Calculated results with some random noise added

[approximate HSE06] cubic Y2O3 in Ia-3, N on O's site next to a vacancy of Y: binding energy (positive if they attract) (Fermi level at mid-gap) = 1.27 eV
[approximate HSE06] Hf0.5Zr0.5O2 in hafnia's polar orthorhombic form, with Hf and Zr in alternate (001) planes, one Y atom in place of a host Zr atom adjacent to a single Ga atom replacing Hf (remark: the host may rearrange around Ga_Hf–Y_Zr(+1); the host may rearrange around Ga_Hf(+1)): binding energy (positive if they attract) (Ga_Hf(+1) + Y_Zr(0) → Ga_Hf–Y_Zr(+1)) = 1.47 eV